Surrogate-model predictions

* bixbyite In2O3, Ca on In's site next to Y on In's site: estimated HSE06 binding energy of the complex formed via Ca_In(-1) + Y_In(0) → Ca_In–Y_In(-1) 0.01 eV
* rhombohedral LaAlO3, Fe on La's site next to interstitial Mn: ML-predicted HSE06 (remark: shallow levels aren't counted) +4/+3 ionization level above the VBM 0.93 eV
* β-Si3N4, one Mn atom in an interstitial position and Si on the N sublattice on neighbouring sites: ML-estimated HSE06 binding energy (positive if they attract) (between neutral defects) 2.66 eV
* 4H-SiC, first-neighbour pair formed by a single Bi atom replacing Si and O occupying one C site: ML-predicted HSE06 binding energy of the pair in charge state +1 2.36 eV